Surrogate-model predictions

estimated r²SCAN+rVV10 gives a Fm$\bar{3}$m CaF$_{2}$(111)/I$\bar{4}$2m Ag$_{2}$BaGeS$_{4}$(100) junction an ideal work of separation of 0.46 J/m2.

estimated r²SCAN+rVV10 predicts that a R$\bar{3}$c Ti$_{2}$O$_{3}$(0001)/Pnma TlAgTe(001) junction (remark: this method failed a lab check: work of separation) has an ideal work of separation of 1.45 J/m2.

estimated r²SCAN+rVV10 gives a Fm$\bar{3}$m Ar(111)/P4$_{2}$/m PdS(101) junction an ideal work of separation of 0.15 J/m2.

estimated r²SCAN+rVV10 gives Fm-3m MgSe(100) on Fm-3m KH(110) an ideal work of separation of 0.59 J/m2.

estimated r²SCAN+rVV10 predicts that I4/mcm Ta2B(101) on P6/mmm LaZn5(0001) has an ideal work of separation of 3.56 J/m2.

estimated r²SCAN+rVV10 predicts that a Fd$\bar{3}$m Si(110)/Fdd2 Au$_{2}$O$_{3}$(110) junction has an ideal work of separation of 4.88 J/m2.

estimated r²SCAN+rVV10 predicts that a P4/mmm PdHg(101)/I4$_{1}$/amd YSi$_{2}$(103) junction has an ideal work of separation of 2.09 J/m2.

estimated r²SCAN+rVV10 gives a Cmcm YSi(010)/P$\bar{3}$1m Ta$_{2}$N(10$\bar{1}$0) junction an ideal work of separation of 2.47 J/m2.

estimated r²SCAN+rVV10 gives a Cmcm SnSe(111)/Fm$\bar{3}$m NaBr(100) junction an ideal work of separation of 0.25 J/m2.

estimated r²SCAN+rVV10 gives an I4$_{1}$/amd Sn(110)/Pa$\bar{3}$ CuS$_{2}$(100) junction an ideal work of separation of 0.78 J/m2.

estimated r²SCAN+rVV10 predicts that a Pm$\bar{3}$m FeNi$_{3}$(111)/Pm$\bar{3}$m YPt$_{3}$(111) junction has an ideal work of separation of 3.58 J/m2.

estimated r²SCAN+rVV10 predicts that an Im$\bar{3}$m Li(110)/P3$_{2}$21 SiO$_{2}$(01$\bar{1}$1) junction (remark: this method failed a lab check: work of separation) has an ideal work of separation of 2.67 J/m2.